Surrogate-model predictions

Calculations on the Hf_Ga-V_Ga complex in zinc-blende GaAs with ML-predicted HSE06 (remark: shallow levels aren't counted) yield an energy of the -1/-2 transition above the valence band top of 0.45 eV. Calculations on the Li_i-Li_i complex in m-HfO2 with surrogate HSE06 yield a binding energy with pair and constituents neutral of 0.76 eV. Calculations on Sn on Al's site next to interstitial Na in wurtzite AlN with surrogate HSE06 (remark: shallow levels aren't counted) yield a -1/-2 thermodynamic level below the CBM of 0.1 eV. Calculations on the first-neighbour pair formed by Li substituting for Si and substitutional Se on the C site in 4H-SiC with ML-predicted HSE06 yield a binding energy, neutral complex from neutral partners of 6.25 eV. Calculations on the 1NN complex of the F-on-O substitution with a single P atom replacing Mg in MgO (space group Fm-3m) with ML-estimated HSE06 yield a binding energy (positive if they attract) (F_O(+1) + P_Mg(-2) → F_O–P_Mg(-1)) of 1.72 eV. Calculations on the Be_Si-Fe_Si pair in alpha-quartz SiO2 with estimated HSE06 yield a defect-pair binding energy for Be_Si(-1) + Fe_Si(-1) → Be_Si–Fe_Si(-2) of 0.15 eV. Calculations on oxygen in place of one sulfur atom next to interstitial nitrogen in molybdenite (MoS2) (space group P63/mmc) with ML-estimated HSE06 (remark: shallow levels aren't counted) yield a ε(+1/0) referenced to the valence band edge of 0.68 eV. With ML-estimated HSE, we obtain for a pair made of interstitial vanadium and O-site Se in bixbyite In2O3 (space group Ia-3, cubic) (remark: shallow levels aren't counted) a trap level Et − Ev (5+/3+) of 0.62 eV. Calculations on the F_O-In_Zr pair in monoclinic ZrO2 (space group P21/c) with estimated HSE06 (remark: shallow levels aren't counted) yield a transition level below conduction band (0/-2) of 0.2 eV. Calculations on an As atom occupying a F site paired with Se substituting for F in alpha-CaF2 with ML-HSE06 (remark: shallow levels aren't counted) yield a location of ε(+5/+3) above the valence band edge of 1.7 eV. With ML-predicted HSE06, we obtain for a nearest-neighbor pair of Ca substituting for La and Al substituting for La in hexagonal La2O3 (space group P-3m1) an energy released by the reaction Al_La(+1) + Ca_La(0) → Al_La–Ca_La(+1) of 0.42 eV. With ML-estimated HSE06, we obtain for a phosphorus-for-silicon substitution neighboring a vanadium-for-germanium substitution in zinc-blende SiGe (alloy with ordered site occupancy) a binding energy (P_Si^+ + vanadium_Ge^- → (P_Si-vanadium_Ge)^0, isolated defects minus complex) of 0.8 eV. Calculations on a nearest-neighbor pair of a Na interstitial and P substituting for Ga in beta-Ga2O3 (space group C2/m) with ML-predicted HSE06 yield a binding energy with the Fermi level at mid-gap of -0.58 eV. Calculations on the F_As-P_Al pair in zinc-blende AlAs with surrogate HSE06 (remark: shallow levels aren't counted) yield a +1/0 level relative to the VBM of 0.98 eV. Calculations on Li on Ti's site next to Li on Ti's site in anatase (TiO2) with ML-HSE06 (remark: shallow levels aren't counted) yield a -4/-6 level relative to the VBM of 2.05 eV. With ML-estimated HSE06, we obtain for a nearest-neighbor pair of B substituting for Ga and Ag substituting for Ga in zinc-blende GaP a complex binding energy for total charge 0 of 0.27 eV. Calculations on interstitial Ge atoms, q = +4 in InP (zinc-blende) with surrogate HSE06 yield a migration barrier of 2.05 eV. Calculations on the nearest-neighbour pair of one Na atom in an interstitial position and Mn on the Ga sublattice in wurtzite GaN with estimated HSE06 (remark: shallow levels aren't counted) yield a thermodynamic +2/+1 level above the valence band of 0.43 eV. With ML-predicted HSE06, we obtain for a complex of a single Mg atom replacing Si and N substituting for O at nearest-neighbour separation in hafnon, HfSiO4 an energy lowering upon pairing, Mg_Si(+1) + N_O(+2) → Mg_Si–N_O(+3) of 4.75 eV. With ML-HSE06, we obtain for substitutional Ca on the Ti site next to Na substituting for Sr in tetragonal SrTiO3 (remark: shallow levels aren't counted) a thermodynamic charge transition level (0/-1) from the valence band of 0.49 eV. Calculations on the nearest-neighbour pair of Mn substituting for Si and an interstitial K atom in beta-Si3N4 with ML-predicted HSE06 (remark: shallow levels aren't counted) yield a +2/+1 level, VBM-referenced of 0.53 eV. Calculations on the +1 state of diffusing Ga interstitials in LaAlO3 (rhombohedral) with ML-predicted HSE06 yield a migration barrier of 1.04 eV. With ML-estimated HSE06, we obtain for the Li_Ga substitutional defect with Cd on the Ga sublattice as its nearest neighbour in zinc-blende GaSb (space group F-43m) (remark: shallow levels aren't counted) a -2/-3 thermodynamic level below the CBM of 0.45 eV. Calculations on the -1 state of In substituting Zn and migrating via a Zn vacancy in ZnSe (zinc-blende) with ML-r2SCAN yield a migration energy of 1.54 eV. Calculations on an extra, interstitial H atom beside B substituting for Al in sapphire (Al2O3) with ML-estimated HSE06 yield a neutral complex dissociation energy of 1.06 eV. With ML-HSE06, we obtain for a complex of Ti at a site normally held by Ga and Zn substituting for Ga at nearest-neighbour separation in InGaZnO4 (space group P2/m) (an ordered alloy) a binding energy (positive if they attract) (Ti_Ga(+1) + Zn_Ga(-1) → Ti_Ga–Zn_Ga(0)) of 0.5 eV. Calculations on P substituting for O immediately neighbouring Sn on the Zn sublattice in wurtzite ZnO (space group P63mc) with ML-HSE06 yield a defect-pair binding energy for P_O(-1) + Sn_Zn(+2) → P_O–Sn_Zn(+1) of 1.64 eV. With ML-HSE06, we obtain for a single C atom replacing Ge in the first coordination shell of an extra Be atom between lattice sites in rutile GeO2 (space group P42/mnm) a binding energy (positive if they attract) (Fermi level at the conduction band's bottom) of 2.3 eV. With estimated HSE06, we obtain for an extra, interstitial Be atom paired with interstitial K in h-BN (space group P63/mmc) a fixed-charge binding energy for Be_i(0) + K_i(-1) → Be_i–K_i(-1) of 1.05 eV. Calculations on F_Te with a neighbouring V_Te in the +2 charge state in ZnTe (space group F-43m) (zinc-blende) with ML-predicted r2SCAN yield a migration barrier of 1.67 eV. Calculations on phosphorus on the silicon site beside silver on the silicon site in diamond cubic Si (space group Fd-3m) with ML-HSE06 yield a E_B (neutral) of 1.51 eV. With ML-HSE06, we obtain for a nearest-neighbor pair of Re substituting for Cd and Br replacing a Te atom in zinc-blende CdTe (remark: shallow levels aren't counted) a transition level above valence band (+2/+1) of 0.81 eV.